Estimates, from a fitted model

# ML-estimated fundamental gap [eV]
SmSi6N9: 4.39
Pr2TeO5.7N0.3: 3.46
Ba1.9Sr0.1NbO3N: 2.11
potassium sodium iron sulfide (K0.85Na0.15Fe2S3): 0.84
barium cadmium tin oxide (BaCdSnO4): 3.12
barium aluminum gallium selenide (BaAl3.8Ga0.2Se7): 3.35
potassium neodymium selenide (K4Nd2Se5): 2.40
TlBeSClO4: 5.31
Sr2ZnTe0.99Se0.01O6: 4.14
sodium magnesium tantalum oxide (NaMgTaO4): 4.77
Ca1.84Sr0.16CO3F2: 6.74
PbTe0.45Se0.35S0.14Y0.06: 0.40
Ag4Hg(SiSe3)2: 1.64
Cu1.9Na0.1GeS3: 1.70
tin manganese sulfide (Sn0.95Mn0.05S2): 2.07
zinc cobalt nickel oxide (ZnCo1.8Ni0.2O4): 1.98
Ga2Se2.8S0.2: 2.26
YbPr2IO4: 2.81
chromium thallium sulfide (Cr2TlS4): 1.06
cesium manganese fluoride (CsMn2F7): 2.96
gadolinium lead tin oxide (Gd2Pb0.1Sn1.9O7): 4.67
Ca3In2Te6: 1.39
europium strontium phosphide (EuSr2P2): 1.12
Er3TaFe4O13: 1.92